Machine-learning estimates, not calculations

## α-quartz GeO2 (P3121), complex of K on the Ge site and P in place of one Ge atom
ML-estimated HSE06 results
Fermi-level-dependent binding energy at the conduction band's bottom: 2.25 eV

## monoclinic ZrO2, B in place of one Zr atom next to Mg on the Zr site
estimated HSE06 results
fixed-charge binding energy (q = 0): 1.28 eV

## α-quartz SiO2, complex of gallium substituting for silicon and a Zn_Si substitution
estimated HSE06 results
reaction energy gain for Ga_Si(0) + Zn_Si(+1) → Ga_Si–Zn_Si(+1): 1.12 eV

## β-Ga2O3, nearest-neighbour pair of substitutional K on the Ga site and the Fe interstitial
ML-HSE06 results
binding energy with the Fermi level at the conduction band's bottom: 0.72 eV

## zinc-blende GaSb, complex of aluminum in place of one gallium atom and hafnium replacing a gallium atom
ML-HSE06 results
binding energy (positive if they attract) (Fermi level at the valence band's top): 0.01 eV

## polar orthorhombic HfO2, vacancy on the O site beside substitutional Mo on the Hf sublattice
ML-predicted HSE06 results
E_B (neutral): 0.87 eV

## zinc-blende InP, nearest-neighbor pair of a V_In vacancy and lanthanum in place of one indium atom
ML-HSE06 results
neutral-state association energy: 0.54 eV

## 4H-SiC, one Al atom in place of a host C atom and Ge at a site normally held by Si on neighbouring sites
ML-estimated HSE06 results
charge-conserving binding energy for Al_C(+1) + Ge_Si(0) → Al_C–Ge_Si(+1): 0.21 eV

## Hf0.5Zr0.5O2 in hafnia's polar orthorhombic form, with Hf and Zr in alternate (001) planes, F replacing an O atom next to interstitial Cr
ML-predicted HSE06 results
pair binding energy (F_O(+1) + Cr_i(-2) → F_O–Cr_i(-1)): 0.72 eV

## fluorite CaF2, La-on-Ca substitution next to the Cu_i defect
ML-predicted HSE06 results
binding energy (positive if they attract) (La_Ca(+1) + Cu_i(+1) → La_Ca–Cu_i(+2)): -0.33 eV

## bixbyite In2O3, P on O's site next to W on In's site
estimated HSE06 results
binding energy for P_O(+5) + W_In(+3) → P_O–W_In(+8): -3.75 eV

## wurtzite ZnO, complex of Sr at a Zn site and an extra, interstitial C atom
surrogate HSE06 results
binding energy (attraction positive) for Sr_Zn(0) + C_i(+2) → Sr_Zn–C_i(+2): 0.17 eV

## cubic Y2O3 (Ia-3), one Ni atom in an interstitial position paired with N substituting for O at nearest-neighbour distance
ML-HSE06 results
complex binding energy, N_O(+3) + Ni_i(+2) → N_O–Ni_i(+5): -1.24 eV

## 2H-AlN, Re occupying one Al site immediately neighbouring Be on the Al sublattice
estimated HSE06 results
neutral-state association energy: 3.01 eV

## rutile SnO2 (P42/mnm), C at an O site paired with Mg replacing a Sn atom
ML-HSE06 results
binding energy (positive if they attract) (between neutral defects): 5.79 eV

## h-BN (P63/mmc), interstitial oxygen beside niobium at a boron site
estimated HSE06 results
complex binding energy for total charge -2: 2.1 eV

## bixbyite Sc2O3, extra, interstitial iron atom beside arsenic substituting for scandium
surrogate HSE06 results
binding energy for As_Sc(-2) + Fe_i(-1) → As_Sc–Fe_i(-3): 1.57 eV

## rhombohedral LaAlO3, lithium at an aluminum site paired with a Se_O substitution
surrogate HSE06 results
defect-pair binding energy for Li_Al(-2) + Se_O(0) → Li_Al–Se_O(-2): 0.4 eV

## zircon-type HfSiO4, nearest-neighbor pair of Ti substituting for Si and substitutional Ga on the Hf sublattice
ML-predicted HSE06 results
binding energy associated with Ga_Hf(-1) + Ti_Si(-1) → Ga_Hf–Ti_Si(-2): 0.05 eV

## anatase TiO2, first-neighbour pair formed by the Si-on-Ti substitution and N substituting for O
ML-HSE06 results
binding energy (attraction positive) for N_O(-1) + Si_Ti(0) → N_O–Si_Ti(-1): 0.11 eV

## orthorhombic Si2N2O, C on O's site next to In on Si's site
surrogate HSE06 results
binding energy (positive if they attract) (C_O(+1) + In_Si(+1) + h⁺ → C_O–In_Si(+3)): 2.96 eV

## diamond (C), Br on C's site next to interstitial O
ML-estimated HSE06 results
fixed-charge binding energy for Br_C(+3) + O_i(0) → Br_C–O_i(+3): 0.8 eV

## α-Al2O3, Ga_O-Sn_Al complex
estimated HSE06 results
binding energy of the pair in charge state +2: 0.39 eV

## β-Si3N4 (P63/m), Y on Si's site next to a vacancy of N
ML-predicted HSE06 results
complex binding energy, Y_Si(-1) + v_N(-1) → Y_Si–v_N(-2): 1.34 eV

## α-Ge, K_i interstitial beside interstitial Co
ML-predicted HSE06 results
binding energy with pair and constituents neutral: 0 eV

## silicon, Ge in place of one Si atom next to a P_Si substitution
ML-predicted HSE06 results
binding energy (positive if they attract) (Ge_Si(0) + P_Si(+1) → Ge_Si–P_Si(+1)): -0.01 eV